Estimated by a model fitted to DFT

- P4/mcc TaTe4(100) on Fm-3m Al(111): surrogate r²SCAN+rVV10 work of separation 0.6 J/m²
- tetragonal TiH$_{2}$(101)/orthorhombic CrSBr(001): surrogate r²SCAN+rVV10 (remark: this method failed a lab check: work of separation) work of separation 0.2 J/m²
- P63/mmc Dy(10-10) on Pnma Ru2Si(100): surrogate r²SCAN+rVV10 work of separation 4.3 J/m²
- hexagonal MoP(10-10)/cubic BAs(100): surrogate r²SCAN+rVV10 (remark: this method failed a lab check: work of separation) work of separation 2 J/m²
- orthorhombic HfSi$_{2}$(010)/cubic HfB$_{12}$(100): surrogate r²SCAN+rVV10 work of separation 4.3 J/m²
- Im-3m W(110) on Cmcm FeAl6(001): surrogate r²SCAN+rVV10 work of separation 4.4 J/m²
- orthorhombic Hf$_{3}$AlN(001)/tetragonal Dy$_{2}$O$_{2}$Te(101): surrogate r²SCAN+rVV10 (remark: this method failed a lab check: work of separation) work of separation 1.9 J/m²
- cubic ThP(100)/tetragonal CoGa$_{3}$(001): surrogate r²SCAN+rVV10 work of separation 2.1 J/m²
- rhombohedral LiPb(10-11)/cubic RbBr(100): surrogate r²SCAN+rVV10 (remark: this method failed a lab check: work of separation) work of separation 0.3 J/m²
- tetragonal Ni$_{3}$P(101)/hexagonal WC(10-11): surrogate r²SCAN+rVV10 work of separation 4 J/m²
- P4/mmm TiAl(001) on P63/mmc BaAgSb(0001): surrogate r²SCAN+rVV10 (remark: this method failed a lab check: work of separation) work of separation 0.7 J/m²
- orthorhombic SrHfO$_{3}$(001)/rhombohedral MoS$_{2}$(0001): surrogate r²SCAN+rVV10 work of separation 0.4 J/m²
- rhombohedral RbLuSe$_{2}$(0001)/cubic Rb$_{2}$SnCl$_{6}$(111): surrogate r²SCAN+rVV10 work of separation 0.2 J/m²
- Pt(001) on Li2CO3(001) (zabuyelite structure): surrogate r²SCAN+rVV10 (remark: this method failed a lab check: a work of adhesion's change between two substrates) work of separation 0.5 J/m²
- tetragonal Sr$_{3}$Ti$_{2}$O$_{7}$(001)/tetragonal Ca$_{2}$ZnN$_{2}$(001): surrogate r²SCAN+rVV10 work of separation 0.8 J/m²
- rhombohedral RbTmS$_{2}$(10-11)/cubic MgSe(100): surrogate r²SCAN+rVV10 work of separation 0.3 J/m²